Estimated by a model fitted to DFT

formula, space group, system, functional, remark, result
monoclinic HfO2, -, Nb on Hf's site next to Ta on Hf's site, ML-HSE06, -, binding energy of the pair in charge state -2 -0.07 eV
3C-SiC, -, interstitial P in the -1 charge state, ML-predicted HSE06, -, rate-limiting migration barrier 1.65 eV
α-Al2O3, R-3c, 1NN complex of O at a site normally held by Al with an extra C atom between lattice sites, ML-HSE06, shallow levels aren't counted, transition level below conduction band (-1/-2) 3.08 eV